Predictions of a model fitted to DFT (not first-principles results)

ML-r2SCAN+rVV10 with HSE06 band edges run on film of P-3m1 CaMg2N2(10-11) on Fd-3m Si(110) finished: VBO (CaMg2N2 − Si) = -0.39 eV
ML-r2SCAN run on AgGaCr4S8 in F-43m, temperature: 300 finished: mean κ_lat at 300 K with no phonon–isotope scattering (r2SCAN phonon BTE) = 8.9 W/m·K
ML-r2SCAN+rVV10 run on Rb2La4ZrBi3As in P2/m finished: free-carrier plasma frequency = 1.47 eV
ML-r2SCAN+rVV10 run on a-Ge25As29Te46 (remark: a learned potential made the glass) finished: modulus of elasticity = 23.7 GPa
ML-r2SCAN run on Si(110)/YC2 interface, with Zn segregated at the interface finished: interface energy = 0.34 J/m²
ML-r2SCAN run on K on 4H-SiC(0001) finished: interface energy = 2.26 J/m²
ML-r2SCAN run on AgNbWO6 in R3, at 300 K finished: isotopically pure lattice thermal conductivity = 2.66 W/m·K
ML-r2SCAN run on Ta2VCu3MoW2 (010) in Pm finished: work function Φ = 4.67 eV